Machine-learning estimates, not calculations

ML-r2SCAN+rVV10 predicts that an Al(001) coating on anti-rutile-type Ti2N(111) (remark: this method has passed no lab check, and failed one on pairs that react) has a separation work of 2.83 J/m2.
ML-r2SCAN+rVV10 predicts that RbHoO2(10-11) (R-3m) covered by PtSb(10-10) (P63/mmc) (remark: this method failed a lab check: work of separation) has an ideal work of separation (W_sep) of 0.63 J/m2.
ML-r2SCAN+rVV10 gives PbO(100) (Pbcm) covered by Bi(01-12) (R-3m) (remark: this method failed a lab check: work of separation) an ideal work of separation (W_sep) of 0.29 J/m2.
ML-r2SCAN+rVV10 predicts that Li2S(110) (Fm-3m) covered by YB2(11-20) (P6/mmm) (remark: this method failed a lab check: work of separation) has an ideal work of separation (W_sep) of 1.37 J/m2.
ML-r2SCAN+rVV10 gives P63/mmc TaS2(0001) on P213 RhSi(111) an ideal work of separation (W_sep) of 1.61 J/m2.
ML-r2SCAN+rVV10 predicts that GaN(100) (F-43m) covered by MgB2(10-11) (P6/mmm) (remark: this method failed a lab check: work of separation) has an ideal work of separation (W_sep) of 3.96 J/m2.
ML-r2SCAN+rVV10 gives Cu2HgSiS4(010) (Pmn21) covered by Cs2SnCl6(111) (Fm-3m) an ideal work of separation (W_sep) of 0.25 J/m2.
ML-r2SCAN+rVV10 predicts that CuBSe2(101) (I-42d) covered by YZn(110) (Pm-3m) (remark: this method failed a lab check: work of separation) has an ideal work of separation (W_sep) of 2.07 J/m2.
ML-r2SCAN+rVV10 predicts that a CuPd(110) coating on rhenium diboride-type ReB2(11−20) (remark: this method has passed no lab check, and failed one on pairs that react) has a separation work of 4.3 J/m2.
ML-r2SCAN+rVV10 gives SrZn2P2(0001) (P-3m1) covered by Cu(100) (Fm-3m) (remark: this method failed a lab check: work of separation) an ideal work of separation (W_sep) of 1.74 J/m2.
ML-r2SCAN+rVV10 gives F-43m InP(110) on Fd-3m Ge(110) an ideal work of separation (W_sep) of 2.11 J/m2.
ML-r2SCAN+rVV10 gives HfGe2(010) (Cmcm) covered by Nb3Au(100) (Pm-3n) an ideal work of separation (W_sep) of 3.94 J/m2.
ML-r2SCAN+rVV10 gives InSe(0001) (P-6m2) covered by ZrTe5(010) (Cmcm) (remark: this method failed a lab check: work of separation) an ideal work of separation (W_sep) of 0.19 J/m2.
ML-r2SCAN+rVV10 gives Cmce Ga(100) on Pm-3m NdZn(111) an ideal work of separation (W_sep) of 2.27 J/m2.
ML-r2SCAN+rVV10 gives BP(110) (F-43m) covered by InGaP2(112) (P-4m2) [zincblende (110)] an ideal work of separation (W_sep) of 1.71 J/m2.
ML-r2SCAN+rVV10 gives Ir(111) on RuSi(110) (caesium chloride structure) (remark: this method has passed no lab check, and failed one on pairs that react) a separation work of 4.51 J/m2.
ML-r2SCAN+rVV10 predicts that ZnAl2O4(110) (Fd-3m) covered by NbIr3(110) (Pm-3m) (remark: this method failed a lab check: work of separation) has an ideal work of separation (W_sep) of 2.28 J/m2.
ML-r2SCAN+rVV10 gives YNiSb(100) (F-43m) covered by MgF2(110) (P42/mnm) an ideal work of separation (W_sep) of 0.75 J/m2.
ML-r2SCAN+rVV10 predicts that P63/mmc PtSn(10-10) on Pnma PdSi(011) has an ideal work of separation (W_sep) of 2.27 J/m2.
ML-r2SCAN+rVV10 predicts that BeS(110) (F-43m) covered by Ge(111) (Fd-3m) has an ideal work of separation (W_sep) of 0.7 J/m2.
ML-r2SCAN+rVV10 gives Pm-3m Ti3AlC(100) on P-6m2 LiPd(10-10) an ideal work of separation (W_sep) of 3.34 J/m2.
ML-r2SCAN+rVV10 predicts that MgAu(110) (Pm-3m) covered by Ta3B2(100) (P4/mbm) has an ideal work of separation (W_sep) of 2.74 J/m2.
ML-r2SCAN+rVV10 gives IrF3(0001) (R-3c) covered by Rh(111) (Fm-3m) (remark: this method failed a lab check: work of separation) an ideal work of separation (W_sep) of 2.2 J/m2.
ML-r2SCAN+rVV10 gives SrMg(100) (Pm-3m) covered by TaSi2(0001) (P6422) an ideal work of separation (W_sep) of 2.04 J/m2.
ML-r2SCAN+rVV10 predicts that Sb2S3(101) (Pnma) covered by NiSb2(010) (Pnnm) (remark: this method failed a lab check: work of separation) has an ideal work of separation (W_sep) of 0.51 J/m2.
ML-r2SCAN+rVV10 predicts that SrMg2N2(10-11) (P-3m1) covered by NiAl(111) (Pm-3m) (remark: this method failed a lab check: work of separation) has an ideal work of separation (W_sep) of 1.68 J/m2.
ML-r2SCAN+rVV10 gives TaSb2(10-1) (C2/m) covered by NbGa3(112) (I4/mmm) an ideal work of separation (W_sep) of 1.44 J/m2.
ML-r2SCAN+rVV10 gives BiSe2(10-1) (C2/m) covered by PbTe(111) (Fm-3m) an ideal work of separation (W_sep) of 0.5 J/m2.
ML-r2SCAN+rVV10 predicts that IrAs3(110) (Im-3) covered by V8N(100) (P42/mnm) (remark: this method failed a lab check: work of separation) has an ideal work of separation (W_sep) of 3.77 J/m2.
ML-r2SCAN+rVV10 predicts that WO3(001) (P4/nmm) covered by ZrRu(100) (Pm-3m) (remark: this method failed a lab check: work of separation) has an ideal work of separation (W_sep) of 2.76 J/m2.
ML-r2SCAN+rVV10 predicts that LiPb(01-12) (R-3m) covered by Ni2B(110) (I4/mcm) has an ideal work of separation (W_sep) of 2.44 J/m2.
ML-r2SCAN+rVV10 predicts that Im-3m Ta(110) on R-3 Y6WO12(01-12) (remark: this method failed a lab check: work of separation) has an ideal work of separation (W_sep) of 1.97 J/m2.